Values estimated by a neural network for known or invented materials (not simulated directly):

ML-r²SCAN shifted to the HSE06 gap gives Ba3V4O13 (Amm2) an Abbe number V_d of 27.
ML-r2SCAN meta-GGA predicts that La4Zn3Si4Ge8Au3 (Pm) has a worst-axis ρ_0λ of 130 ×10⁻¹⁶ Ω m².
ML-r2SCAN meta-GGA predicts that Ba4AgPd2Rh (I-4) has a density of states at the Fermi level of 0.30 per eV per atom.
ML-r²SCAN+rVV10 gives Cs4H2BrCl (P2/m) a predicted SOC-corrected minimum direct gap of 3.4 eV.
ML-r2SCAN meta-GGA gives CuInGe2P4 (I-4) an E_bind of the hole polaron of 4 meV.
ML-r²SCAN+rVV10 gives AuSrSnSe3 (Cmcm) a Young's modulus of 45 GPa.
ML-r2SCAN meta-GGA gives Ca2SrTeS6 (C2/m) a m*_DOS (electrons) of 1.2 m_0.
ML-r²SCAN+U gives La(HCO2)3 (R3m) a constant-volume specific heat capacity at 298 K of 0.66 J/g·K.